Estimates, from a fitted model

# ML-estimated volume per atom [Å³]; ML-estimated enthalpy of formation from the elements [eV/atom]
Mg4B6SO12 (I-43m) | 9.87 -2.79
K(CuS)2 | 19.39 -0.69
BaCaCO4 | 14.33 -2.81
NO3Sc8 (R-3m) | 15.63 -2.02
Cd2CoWO6 | 11.79 -1.71
HoTe4 | 31.2 -0.82
Si11H12S3 | 16.87 -0.07
Br2C4H8N2NiO4 (C2/c) | 11.93 -0.56